Machine-learning estimates, not calculations

crystal & method & remark & result \\
\hline
Ni (001)/CaO (001) (rock salt type) interface & estimated r2SCAN+rVV10 & this method failed a lab check: a work of adhesion's change between two substrates & separation work 1.25 J m-2 \\
Zn (0001)/NaTaO3 (120) (orthorhombic perovskite type) interface & estimated r2SCAN+rVV10 & this method failed a lab check: a work of adhesion's change between two substrates & separation work 0.4 J m-2 \\
YB2 (10-10) (P6/mmm)/ZrNi3 (0001) (P63/mmc) interface & estimated r2SCAN+rVV10 & - & ideal work of separation (W_sep) 4.58 J m-2 \\
ThRh3 (110) (Pm-3m)/CdS (110) (F-43m) interface & estimated r2SCAN+rVV10 & this method failed a lab check: work of separation & ideal work of separation (W_sep) 2.52 J m-2 \\
Ti2AlN (0001) (P63/mmc)/SiC (111)A (F-43m) interface & estimated r2SCAN+rVV10 & this method failed a lab check: work of separation & ideal work of separation (W_sep) 5.23 J m-2 \\
MoTe2 (001) (P21/m)/La2O2Te (101) (I4/mmm) interface & estimated r2SCAN+rVV10 & this method failed a lab check: work of separation & ideal work of separation (W_sep) 0.46 J m-2 \\
P21/c As2Se3(010) on Pnnm InS(010) & estimated r2SCAN+rVV10 & - & ideal work of separation (W_sep) 0.27 J m-2 \\
Ti (10-10) (P63/mmc)/W5Si3 (110) (I4/mcm) interface & estimated r2SCAN+rVV10 & - & ideal work of separation (W_sep) 4.85 J m-2 \\
K3Bi (10-10) (P63/mmc)/NaO (0001) (P-62m) interface & estimated r2SCAN+rVV10 & - & ideal work of separation (W_sep) 0.56 J m-2 \\
TaAs2 (20-1) (C2/m)/PtSn2 (111) (Fm-3m) interface & estimated r2SCAN+rVV10 & - & ideal work of separation (W_sep) 1.23 J m-2 \\
Cu3Ge (100) (Pmmn)/PtTe (0001) (R-3m) interface & estimated r2SCAN+rVV10 & - & ideal work of separation (W_sep) 1.08 J m-2 \\
NiSi (001) (Pnma)/LaSb (100) (Fm-3m) interface & estimated r2SCAN+rVV10 & - & ideal work of separation (W_sep) 1.71 J m-2 \\
WC (10-10) (P-6m2)/Hf5Te4 (110) (I4/m) interface & estimated r2SCAN+rVV10 & - & ideal work of separation (W_sep) 2.19 J m-2 \\
V2AlC (0001) (P63/mmc)/NbIr (110) (P4/mmm) interface & estimated r2SCAN+rVV10 & - & ideal work of separation (W_sep) 5.6 J m-2 \\
Ge2Sb2Te5 (0001) (P-3m1)/HfO2 (100) (P42/nmc) interface & estimated r2SCAN+rVV10 & - & ideal work of separation (W_sep) 0.46 J m-2 \\
Ti4O5 (101) (I4/m)/BiInO3 (010) (Pna21) interface & estimated r2SCAN+rVV10 & this method failed a lab check: work of separation & ideal work of separation (W_sep) 3.53 J m-2 \\
Cr (111) (Im-3m)/NbAs (001) (I41md) interface & estimated r2SCAN+rVV10 & - & ideal work of separation (W_sep) 4.34 J m-2 \\
AgInO2 (01-12) (R-3m)/InGaO3 (10-12) (P63/mmc) interface & estimated r2SCAN+rVV10 & - & ideal work of separation (W_sep) 1.84 J m-2 \\
I4/mmm MoSi2(110) on R-3m RbHoO2(10-14) & estimated r2SCAN+rVV10 & this method failed a lab check: work of separation & ideal work of separation (W_sep) 0.89 J m-2 \\
ZrMo2 (100) (Fd-3m)/SrHBr (001) (P4/nmm) interface & estimated r2SCAN+rVV10 & this method failed a lab check: work of separation & ideal work of separation (W_sep) 0.67 J m-2 \\
Fm-3m RbCl(110) on I4mm BaSrTi2O6(100) [perovskite (110)] & estimated r2SCAN+rVV10 & - & ideal work of separation (W_sep) 0.48 J m-2 \\
Zr (0001) (P63/mmc)/NbGa3 (001) (I4/mmm) interface & estimated r2SCAN+rVV10 & - & ideal work of separation (W_sep) 3.83 J m-2 \\
Ru (10-10) (P63/mmc)/In (110) (I4/mmm) interface & estimated r2SCAN+rVV10 & - & ideal work of separation (W_sep) 3.14 J m-2 \\
Ru2Si (001) (Pnma)/YH2 (111) (Fm-3m) interface & estimated r2SCAN+rVV10 & - & ideal work of separation (W_sep) 2.48 J m-2 \\